Formula	Space group	System	Theory	Remark	Transition level above valence band (+1/0) [eV]
BiY3O6	Cmc2_1	vacant O site (VO)	ML-DFT-HSE06	further charges may be stable	2.35
Ra3SiO5	I4/mcm	Ni on O's site	ML-r2SCAN with HSE06 band edges	further charges may be stable	1.59
Ge5MgSe6	C2/m	vacant Se site (VSe)	ML-DFT-HSE06	further charges may be stable	0.34
MgGa2Te4Pb4Se4	Amm2	Se on the Te site (SeTe)	ML-r2SCAN+rVV10 with HSE06 band edges	further charges may be stable	0.01
TaAg3Te4	P-43m	substitutional Mo impurity at the Ta site (MoTa)	ML-DD-RSH-CAM	further charges may be stable	0.50
BiSbS3	R3m	H in an interstitial position (H_i)	ML-DD-RSH-CAM	further charges may be stable	1.12
ordered Hg0.25Zn0.75Se	Pmn2_1	Se on the Hg site (SeHg)	ML-DFT-HSE06	further charges may be stable	0.30
Ag3Li9As4	I-42m	As on the Ag site (AsAg)	ML-r2SCAN with HSE06 band edges	further charges may be stable	0.17
AuAgSr4O6	Cmcm	interstitial Au (Au_i)	ML-r2SCAN with HSE06 band edges	further charges may be stable	2.08
NaRbSO4	P31c	substitutional Dy impurity at the S site (DyS)	ML-DFT-HSE06	further charges may be stable; 4f levels left out	1.53
CuZn2GaSe4	I-42m	Si on Ga's site	ML-DFT-HSE06	further charges may be stable	1.80
C18H17Cl2NO5	P1	vacant O site (VO)	ML-DD-RSH-CAM	further charges may be stable	1.11